## Ag(001) coating on PbF₂(110) (fluorite structure)
ML-r2SCAN+rVV10 with HSE06 band edges results
electron barrier: 2.26 eV

## Pb(001) coating on NaCl(001) (rock salt structure)
ML-r2SCAN+rVV10 with HSE06 band edges results
electron barrier: 2.87 eV

## Ag(001) on SrSnO3(001) (orthorhombic perovskite structure)
ML-r2SCAN+rVV10 with HSE06 band edges results
electron barrier: 0.44 eV

## CuAu(101) coating on WO₃(010) (monoclinic tungsten trioxide structure)
ML-r2SCAN+rVV10 with HSE06 band edges results
electron barrier: 0.09 eV

## NiAl(110) coating on Hf-ended SrHfO₃(010) (orthorhombic perovskite structure)
ML-r2SCAN+rVV10 with HSE06 band edges results
electron barrier: 2.41 eV

## Os(0001) coating on YTaO₄(−111) (M′-fergusonite structure)
ML-r2SCAN+rVV10 with HSE06 band edges results
electron barrier: 2.14 eV

## CuAu(101) coating on Al-ended LiAlO₂(101) (γ-LiAlO2 structure)
ML-r2SCAN+rVV10 with HSE06 band edges results
electron barrier: 3.50 eV

## Sb(0001) coating on BN(0001) (layered boron nitride structure)
ML-r2SCAN+rVV10 with HSE06 band edges results
electron barrier: 3.21 eV

## CuZn(110) on Si2N2O(010) (sinoite structure)
ML-r2SCAN+rVV10 with HSE06 band edges results
electron barrier: 4.20 eV

## Bi(0001) coating on LaAlO₃(11−20) (rhombohedral perovskite structure)
ML-r2SCAN+rVV10 with HSE06 band edges results
electron barrier: 1.85 eV

## Cu(111) coating on Y₂SiO₅(001) (X2 oxyorthosilicate structure)
ML-r2SCAN+rVV10 with HSE06 band edges results
electron barrier: 3.39 eV

## Cr(110) coating on Al-ended LiAlO₂(101) (γ-LiAlO2 structure)
ML-r2SCAN+rVV10 with HSE06 band edges results
electron barrier: 2.72 eV

## K(110) coating on PbO(001) (litharge structure)
ML-r2SCAN+rVV10 with HSE06 band edges results
electron barrier: -0.06 eV

## Tl(0001) on MgF2(110) (rutile structure)
ML-r2SCAN+rVV10 with HSE06 band edges results
electron barrier: 2.09 eV

## Mo(110) coating on YOF(0001) (rhombohedral oxyfluoride structure)
ML-r2SCAN+rVV10 with HSE06 band edges results
electron barrier: 2.55 eV

## Co(0001) on ZnO(10−10) (wurtzite structure)
ML-r2SCAN+rVV10 with HSE06 band edges results
electron barrier: 0.14 eV